According to ML-DFT-r2SCAN, the (0 1 0) face of lutetium silver magnesium sulfide (LuAgMg₂S₄) (space group Cmmm) (from the bulk band edges) has an ionisation energy of 5.1 eV.